We used a machine-learned model to estimate what the named method would give for every value below; these are not calculations or measurements. Some random noise has been added.

The surrogate DFT-HSE06 E_bind for neutral defects (energy cost of separating the pair) for interstitial Fe next to interstitial Fe in diamond cubic Si (Fd-3m) is 1.11 eV.
For the separation energy per unit area (after relaxation, impurity kept on the side that minimizes the energy) for the Cu(111)/HfO2(111) (baddeleyite structure) interface with Cl at 4.1 atoms per nm² (remark: not checked against measurements), the surrogate DFT-r2SCAN value is 0.2 J/m^2.
Using surrogate DFT-HSE06, we find that the Eb (isolated defects minus complex) for neutral pair from neutral constituents for a pair made of H incorporated on the Ge sublattice and vanadium at an interstitial site in zinc-blende SiGe (an ordered alloy) is 2.9 eV.
The value we adopt for the surrogate DFT-HSE06 pairing energy (energy released on pairing) for neutral pair from neutral constituents of a pair made of Mo replacing B and Pd at an interstitial site in h-boron nitride is 1.6 eV.
Using surrogate DFT-HSE06, we find that the binding energy (neutral pair from neutral constituents, positive if bound) for a defect pair of Na in an interstitial position and a substitutional La impurity in diamond-cubic Ge (Fd-3m) is 1.7 eV.
When the B-on-Ge substitution where amorphous PrYO3 meets Ge(100) (remark: an idealized interface; a learned potential made the glass) is treated with surrogate DFT-r2SCAN, the best-site segregation energy (interface minus semiconductor interior) is -2.2 eV.
Our surrogate DFT-r2SCAN estimate of the interface segregation energy (referenced to the dopant inside the semiconductor, negative if the best interface site attracts it) for Bi at a site normally held by Si at the interface of Si(100) with an overlayer of amorphous Ga2O3 (remark: an idealized interface; a learned potential made the glass) is -0.4 eV.
Applied to a Pd substitutional paired with a Te substitutional in diamond cubic Si (Fd-3m), surrogate DFT-HSE06 gives the binding energy (positive if they attract) (between neutral defects) as about 2.1 eV.
Estimated pair binding energy (energy released on pairing) for neutral defects for the P_S-Ni_i complex in 2H-WS2 (surrogate DFT-HSE06): 1.85 eV.
Going by surrogate DFT-HSE06, the binding energy (energy released when two neutral defects form a neutral pair) for one C atom adsorbed on the sheet in the first coordination shell of the Mg-on-Te substitution in MoTe2 monolayer should be 2.37 eV.
When AgMg(110)/MoB2(10-14) (rhombohedral MoB2 type) with O at a dose of 8.6e14 cm^-2 between film and substrate (remark: not checked against measurements) is treated with surrogate DFT-r2SCAN, the relaxed separation energy per unit area is 1.9 J/m^2.
Surrogate DFT-HSE06 predicts the complex binding energy (neutral defects, energy released on pairing) for Mg on Zn's site next to interstitial S in zinc-blende ZnS (F-43m) to be 0.8 eV.
Entry for K(110) on TiSi(001) (FeB type) with C at a coverage of 1.29 ML trapped beneath the film (remark: not checked against measurements): surrogate DFT-r2SCAN work of separation after relaxation = about 0.8 J/m^2.
The surrogate DFT-HSE06 prediction for the binding energy of the complex for neutral pair from neutral constituents (isolated defects minus complex) of a pair made of Sb incorporated on the O sublattice and a Zn-site vacancy in B4 zinc monoxide is about 4.4 eV.
What does surrogate DFT-r2SCAN give for the segregation energy of Sn occupying one Ge site at the junction of Pb (fcc) and Ge(100) (remark: an idealized interface)? -0.3 eV.
